Properties predicted by machine learning (not calculations)

ML-r2SCAN with HSE06 band edges predicts that the point defect C_O in Li8Fe4O11 (#1) (Δμ at the growth limit of lowest defect ΔHf) (remark: further charges may be stable) has a formation energy ΔEf with the Fermi level at the center of the bandgap of 5.6 eV. ML-r2SCAN with HSE06 band edges gives Al on Si's site in CrSiO3 (C2/c) (in the growth that favours it most) (remark: further charges may be stable) a formation energy ΔEf with the Fermi level at the center of the bandgap of -0.1 eV. ML-r2SCAN with HSE06 band edges gives the point defect V_K in ordered Na1.5K0.5O (#72) (Δμ at the growth limit of lowest defect ΔHf) (remark: further charges may be stable) a formation energy ΔEf with the Fermi level at the center of the bandgap of 0.2 eV. ML-r2SCAN with HSE06 band edges predicts that the point defect Ag_i in silver gallium diselenide (#122) (Δμ at the growth limit of lowest defect ΔHf) (remark: further charges may be stable) has a formation energy ΔEf with the Fermi level at the center of the bandgap of 1.0 eV. ML-r2SCAN with HSE06 band edges predicts that Si vacancy in BaAuSi2P3 (P21/m) (in the growth that favours it most) (remark: further charges may be stable) has a formation energy ΔEf with the Fermi level at the center of the bandgap of 1.9 eV. ML-r2SCAN with HSE06 band edges gives the point defect Al_Si in scandium disilicate (#12) (Δμ at the growth limit of lowest defect ΔHf) (remark: further charges may be stable) a formation energy ΔEf with the Fermi level at the center of the bandgap of 0.3 eV. an ML model of the study of a defect (r2SCAN, against HSE06's band edges, with one trapped carrier's self-interaction removed) predicts that the point defect P_S in ZnBeS2 (#122) (remark: further charges may be stable) has a mid-gap defect formation energy in the most favourable chemical-potential limit of 0.7 eV. ML-r2SCAN with HSE06 band edges gives the point defect Pu_Zn in Zr2Zn3Se5O3 (#5) (Δμ at the growth limit of lowest defect ΔHf) (remark: further charges may be stable) a formation energy ΔEf with the Fermi level at the center of the bandgap of 1.9 eV. an ML model of the study of a defect (r2SCAN, against HSE06's band edges) predicts that the point defect Cl_i in lanthanum niobate (#13) (remark: further charges may be stable) has a mid-gap defect formation energy in the most favourable chemical-potential limit of 4.4 eV. ML-r2SCAN with HSE06 band edges predicts that H on O's site in Cu2GaAlO4 (P-3m1) (in the growth that favours it most) (remark: further charges may be stable) has a formation energy ΔEf with the Fermi level at the center of the bandgap of 2.9 eV. ML-r2SCAN with HSE06 band edges gives interstitial Re in Tm6UO12 (R-3) (in the growth that favours it most) (remark: further charges may be stable) a formation energy ΔEf with the Fermi level at the center of the bandgap of 2.4 eV. an ML model of the study of a defect (r2SCAN, against HSE06's band edges) gives the point defect Sr_Ru in CaRu2O6 (#62) (remark: further charges may be stable) a mid-gap defect formation energy in the most favourable chemical-potential limit of 4.5 eV.